These calculated values have been blurred a little, so none is exact.

This section concerns a (20-21) GB in Ru with S inserted in interstice 1, whose segregation energy per defect in approximate LDA (VASP, on a learned potential's structure) is about -0.8 eV.
The approximate r2SCAN (VASP, on a learned potential's structure, mesh ang: 32) segregation energy per defect for the W Σ13(510) GB + B_i (site 1) is about -4.25 eV.
In the approximate r2SCAN (Ansatz, on a learned potential's structure, mesh ang: 32) description of a (10-15) grain boundary in Ru with C in hole 1 and O in hole 2 and C for its tight atom, the segregation energy per defect is about -1.52 eV.
For a Σ13(510) molybdenum grain boundary containing one vacancy at the spacious site and another at the compressed site, the segregation energy per defect expected from approximate r2SCAN (Ansatz, on a learned potential's structure, grain ang: 18, mesh ang: 32, relaxed ang: 12) is -3.40 eV.
Next is a Σ5(310) GB in Cu with interstitial S at site 1 and substitutional S at the expanded site, where approximate r2SCAN puts the segregation energy per defect at about -1.12 eV.
With approximate r2SCAN, the segregation energy per defect for the Ir Σ7(123) GB with Cl substituted at its most crowded site is about -1.7 eV.
For the segregation energy per defect of a (11-24) grain boundary in Ru with its tight atom taken out, approximate r2SCAN yields about -2.51 eV.
At the approximate r2SCAN level, the segregation energy per defect for a 2-fold supercell of the Σ5(310) boundary in Mo with C segregated interstitially at positions 1 and 2 is about -2.2 eV.
[approximate r2SCAN (Ansatz, relaxing)] The segregation energy per defect for the C-segregated Σ11(113) GB of Cu (2× cell, interstitial position 1) is -1.0 eV.
